Estimated by a model fitted to DFT

When Fm-3m TbAs(100) on Pm-3m LaCd(100) is calculated with surrogate r2SCAN+rVV10, the work of separation is 1.8 J/m².
We ran surrogate r2SCAN+rVV10 on Mo(100) [Im-3m]/YP(100) [Fm-3m] and found that its work of separation is 2.7 J/m².
When LiPb(11-20) [R-3m]/NbAs(001) [I4$_1$md] is calculated with surrogate r2SCAN+rVV10, the work of separation is 2.3 J/m².
We ran surrogate r2SCAN+rVV10 on La(111)/MgTiO$_3$(10−14) (remark: this method failed a lab check: a work of adhesion's change between two substrates) and found that its work of separation is 1.5 J/m².
We ran surrogate r2SCAN+rVV10 on WTe$_2$(001) [Pmn2$_1$]/CsN$_3$(110) [I4/mcm] (remark: this method failed a lab check: work of separation) and found that its work of separation is 0.1 J/m².
We ran surrogate r2SCAN+rVV10 on Pm-3m NbRh3(100) on P6/mmm VB2(10-11) and found that its work of separation is 4.5 J/m².
We ran surrogate r2SCAN+rVV10 on Pm-3m NdZn(100) on R-3m NaScO2(10-14) (remark: this method failed a lab check: work of separation) and found that its work of separation is 0.9 J/m².
We ran surrogate r2SCAN+rVV10 on Immm Na2PtO2(010) on Fm-3m SrPo(100) and found that its work of separation is 0.7 J/m².